| crystal | space group | case | theory | remark | result |
|---|---|---|---|---|---|
| NiTa–a-ZrO2 interface, with 4.5 O/nm² at the interface | - | - | ML-r²SCAN | a learned potential made the glass; this method failed a lab check | WF_eff 4.09 eV |
| melt-quenched amorphous Ag14S86 (at.%) | - | - | ML-r2SCAN+rVV10 | a learned potential made the glass | energy of formation 0.12 eV per atom |
| PbHfCl6 | C2/c | - | ML-r2SCAN+rVV10 | - | conduction-band effective mass 2.72 m_0 |
| Na(110) coating on O-ended delafossite-structured PdCoO2(0001) | - | - | ML-r2SCAN+rVV10 | this method failed a lab check | work of interfacial separation per unit area 2.42 J m-2 |
| amorphous SiO2/HfO2 stack with an oxide layer whose cations are 75% gadolinium and 25% sodium | - | - | ML-r²SCAN | a learned potential made the glass; this method failed a lab check; the HfO2 is largely crystalline | Vth change -0.849 V |
| C21H15BrO | Cc | - | ML-HSE | - | estimated E_g 3.31 eV |
| crystalline Mo3BaC4 on amorphous ZrO2 | - | - | ML-r²SCAN | a learned potential made the glass | W_sep (unrelaxed) 2.19 J m-2 |
| Ge3Te2Se | Cmc2_1 | (0 1 0) surface | ML-r2SCAN+rVV10 | - | γ_surf 0.26 J m-2 |